compound	space group	case	theory	result
Yb2MgIr2Pt3	P4/nmm	-	ML-r2SCAN	interband ε2 (1.5 eV) 30.8
Pr6MgSn2O14	No. 143	-	ML-r2SCAN shifted to the HSE06 gap	onset of direct absorption at 1 per μm 5.10 eV
(100) Ba3AlN3 surface	No. 14	from the bulk band edges	ML-r2SCAN	electron affinity -0.05 eV
K2Rb3LiInBi3	No. 160	-	ML-r2SCAN+rVV10 shifted to the HSE06 gap	estimated onset above band gap 0.147 eV
Sr20H28Cu3N4O16	No. 2	-	ML-r2SCAN+rVV10 shifted to the HSE06 gap	refractive index at 589 nm 1.89
Tl7Ag36Te22	No. 225	neutral V_Tl, Tl-rich limit	ML-r2SCAN+rVV10	unrelaxed formation energy 1.00 eV
Y2NiAuAl6	No. 99	-	ML-r2SCAN	sunlight absorbed by an opaque piece 40.3 %
calcium heptafluorotantalate	No. 11	temperature: 300 K	ML-r2SCAN	tunnelling percent of conductivity 38.0
AgIr(PO4)2	P-4m2	-	ML-r2SCAN	cohesive energy 4.78 eV/atom
NaSn4(PO4)3	No. 161	temperature: 300 K	ML-r2SCAN	frequency below which heat is carried (90%) 109 cm-1
Rb2Ti(IO3)6	R-3	at 300 K	ML-r2SCAN	lattice thermal conductivity 1.27 W/(m K)
MnNiPtCu	No. 8	-	ML-r2SCAN	least unscreened plasma energy over polarisations 3.80 eV
Sc3CrAs3Ge2	No. 189	-	ML-r2SCAN	elastic constant (C33) 145 GPa
MnV4H7Cl2O8	No. 2	-	ML-r2SCAN+U	distance to the next conduction band of its spin 0.03 eV
CaIn2Bi2	No. 35	-	ML-r2SCAN	vibrational free energy (50 K) 13.0 meV/atom
Ca3Y18Sn7Pt4Rh6	No. 111	-	ML-r2SCAN	elastic constant (C13) 51 GPa